Estimates, from a fitted model

ML-estimated compression modulus [GPa]:
Zn0.74Bi0.0072Fe0.1728Mg0.08Al1.99O4 211
Si5B6 162
Sc2Al4O9 200
Zn(BrO3)2 20.8
Sr3BiBO6 75
Rb2Hg3S3O10 29.9
Fe2AsH7C5NO9 28.3
Ga0.74Al0.26 63
H2O0.7S0.3 (Pbcm, no. 57) 13.6
Mn11Ge19 91
NbSe (niobium monoselenide) 142
MgGa2H8 11.8
LiZn0.53Ga0.47 46.0
Zr3H7N9O 46.7
YCuAsO 106
Fm-3m Mg0.97Mn0.03 38.3
Tl4.5Al1.5MoO12 105
Mn2Pt 128
In4SeAs3 52
Ni(BrO3)2 (nickel bromate) 32.0
SrSe2 47.0
YbSn12Ru4 100
Zr5Zn6 (Cmmm, no. 65) 105
Rb3YV2O8 46.6
Sn(CBi)2 51
P6/mmm Ti0.75Hf0.25B1.97 249
TiAgNi2 156
Ge0.95S0.05 66
TlSnRu 98
Rb4Co3F10 (Cmce, no. 64) 57
AlBTePtO6 70
Y2NbTe2 66